Machine-learning estimates for possibly hypothetical materials (not first-principles results).

tetragonal Al₂Ca₃O₆ in I4/mmm / ML-HSE06 / optical dielectric constant 3.2
Y2SiTe in P-62m, (10-11) surface / ML-r2SCAN / surface energy σ 0.9 J/m2
amorphous 58P₂O₅·42In₂O₃ / ML-r2SCAN+rVV10 (remark: a learned potential made the glass) / density 4.1 g/cm³
monoclinic SnFeAg₂SeS₃ in C2/c / ML-HSEsol / ΔEf -0.4 eV per atom
tetragonal InMg₂CuS₄ in I4̄2m / ML-r2SCAN / elastic shear modulus 23 GPa
crystalline W₃Zn in contact with a-HfSiO₄, with 2 interfacial O atoms per nm² / ML-r2SCAN (remark: a learned potential made the glass; this method failed a lab check) / effective work function 4.4 eV
monolayer WSSe (S side down) on Rh(111) / ML-r2SCAN+rVV10 / unrelaxed work of separation W_sep 1.4 J/m2
AgAs7I4 in I41cd / ML-HSE06 / optical dielectric constant 9
Mn in Pd at 400 K / ML-r2SCAN / ΔG_seg (bulk → GB) 0.0 eV
triclinic C₁₆H₁₉BrO₃S in P1̄ / ML-HSE06 / predicted electronic band gap 4.6 eV
monoclinic VSrCsO₄ (101̄) in P2₁/m, from the bulk band edges / ML-r2SCAN / VBM depth below vacuum 5.5 eV
tetragonal Be₄ZnO₅ in I4̄ / ML-HSE06 / optical dielectric constant 3.1